A fitted model's guesses (not calculations):

We ran ML-r2SCAN on the amorphous ZrO2–largely disordered Al3Hf interface, with 4.5 interfacial O atoms per nm² (remark: a learned potential made the glass) and found that its unrelaxed interfacial separation energy per unit area is 3.30 J/m2.